Throughout this document, values are a machine-learned model's estimates of what the named functional would produce, not calculations or measurements. Some random noise has been added.

The entry for B-terminated zirconium diboride (0001) covered first with 8.2e14 O atoms per square centimetre and then with scandium(0001) (remark: not checked against measurements) records the estimated r²SCAN relaxed separation work (lower of the values for leaving the impurity on the film or on the substrate) as 6.6 J/m².
For an interface holding 9.4 atoms of Cr per square nanometre between palladium(001) and magnesium oxide (110) (remark: not checked against measurements), the interfacial work of separation (both surfaces relaxed, impurity retained by the one that binds it more strongly) expected from estimated r²SCAN is 2.5 J/m².
The short answer is that the estimated r²SCAN work of adhesion (energy per area to part the interface into relaxed surfaces, leaving the impurity where the energy is lower) for Pt-terminated PtCoO2(0001) coated with iron(110), with B at an areal density of 11.7 nm^-2 at the boundary (remark: not checked against measurements) is about 5.06 J/m².
Question: For the silver(111)/Mo-terminated trimolybdenum silicide (001) junction incorporating Zr impurities at 2.8e14 cm⁻² (remark: not checked against measurements), what is the relaxed separation work (lower of the values for leaving the impurity on the film or on the substrate) in estimated r²SCAN? Answer: 2.1 J/m².
System: potassium(110) deposited over H at an areal density of 5.0 nm^-2 on titanium carbide (110) (remark: this method has passed no lab check, and failed one on pairs that react); functional: estimated r²SCAN+rVV10; separation energy per unit area (after relaxation, impurity kept on the side that minimizes the energy): about 0.77 J/m².
For lithium aluminate (100) covered first with Cl impurities at 5.2e14 cm⁻² and then with ruthenium(0001) (remark: this method failed a lab check: a work of adhesion's change between two substrates), the work of separation after relaxation expected from estimated r²SCAN+rVV10 is about 0.5 J/m².
The estimated r²SCAN value of the relaxed separation work (lower of the values for leaving the impurity on the film or on the substrate) for the rhodium(111)/rutile-structured titanium dioxide (101) boundary decorated with an amount of F equivalent to 0.80 ML (remark: not checked against measurements) is about 0.6 J/m².
In this work, the interfacial work of separation for AgMg(110)/molybdenum diboride (10-14) with P at 0.33 monolayer coverage between film and substrate (remark: not checked against measurements) at the estimated r²SCAN level is 1.24 J/m².
Property: relaxed work of separation (cost per unit area of detaching the film, with the impurity on the more favourable face); system: the lanthanum(001)-on-lanthanum oxide (0001) interface carrying O impurities at 1.3e15 cm⁻² (remark: not checked against measurements); estimated r²SCAN value: about 0.9 J/m².
We consider the sodium(110)/B-terminated zirconium diboride (0001) interface with an amount of Si equivalent to 0.83 ML (remark: this method has passed no lab check, and failed one on pairs that react), for which the estimated r²SCAN+rVV10 relaxed separation energy per unit area is 1.72 J/m².
Using estimated r²SCAN+rVV10, we find that the interfacial work of separation (both surfaces relaxed, impurity retained by the one that binds it more strongly) for tantalum(110) bonded to BaO-terminated barium titanate (001) with 13.7 Mg atoms per square nanometre in between (remark: this method failed a lab check: a work of adhesion's change between two substrates) is 1.0 J/m².
Question: For a film of iridium(001) on sodium oxide (111) with 10.6 atoms/nm² of F at the interface (remark: this method failed a lab check: a work of adhesion's change between two substrates), what is the work of adhesion (energy per area to part the interface into relaxed surfaces, leaving the impurity where the energy is lower) in estimated r²SCAN+rVV10? Answer: about 1.6 J/m².
Here the relaxed work of separation (impurity left on the energetically preferred surface) for tin dioxide (100) coated with gold(001), with C at 0.18 monolayer coverage at the boundary (remark: this method failed a lab check: a work of adhesion's change between two substrates) is given by estimated r²SCAN+rVV10 as 0.4 J/m².
The short answer is that the estimated r²SCAN work of separation after relaxation for the chromium(110)/rock salt-structured tantalum nitride (110) interface with P at a dose of 2.4e14 cm^-2 (remark: not checked against measurements) is 3.9 J/m².
If estimated r²SCAN is used for the copper(001)/TaN-terminated ditantalum nitride (-12-11) interface with 7.8 atoms/nm² of Cl (remark: not checked against measurements), the resulting work of separation (relaxed, with the impurity staying on whichever surface gives the lower energy) is 0.2 J/m².
At the estimated r²SCAN level, the relaxed separation energy per unit area for the tantalum(110)/tetragonal zirconia-structured hafnium oxide (001) boundary decorated with O impurities at 7.9e14 cm⁻² (remark: not checked against measurements) is 1.3 J/m².
